Estimated by a model fitted to DFT

When the Ag–Nb complex (Ag_Hf–Nb_Hf) in monoclinic HfO2 (P21/c) is calculated with surrogate HSE06 hybrid DFT, the binding energy Eb for (Ag_Hf-Nb_Hf) (q = -2) from Ag_Hf (q = -3) + Nb_Hf (q = +1) (energy cost of separating the pair) is 0.97 eV.
When Si migration by the interstitial mechanism in LiTaO3 (R3c) (rhombohedral, charge +4) is calculated with ML-predicted HSE06 hybrid DFT, the migration barrier is 2.53 eV.
We ran ML-predicted HSE06 hybrid DFT on interstitial Cu next to interstitial Cu in alpha-quartz SiO2 (P3221) and found that its binding energy Eb for neutral pair from neutral constituents (energy cost of separating the pair) is 3.8 eV.
When the F–Si complex (F_O–Si_O) in bixbyite In2O3 is calculated with estimated HSE06 hybrid DFT, the binding energy Eb for neutral pair from neutral constituents (energy cost of separating the pair) is 0.88 eV.